Estimated by a model fitted to DFT

{"compound": "cubic ErSb(100)/cubic Mo3Al2C(100) interface", "method": "surrogate r2SCAN+rVV10", "work of separation [J/m²]": 2.28}
{"compound": "orthorhombic SrCaSi(001)/hexagonal WS2(0001) interface", "method": "surrogate r2SCAN+rVV10", "work of separation [J/m²]": 0.75}
{"compound": "hexagonal Hf(10-10)/tetragonal SrGa4(103) interface", "method": "surrogate r2SCAN+rVV10", "work of separation [J/m²]": 2.55}
{"compound": "tetragonal Nb21S8(100)/tetragonal ZrH2(101) interface", "method": "surrogate r2SCAN+rVV10", "work of separation [J/m²]": 2.42}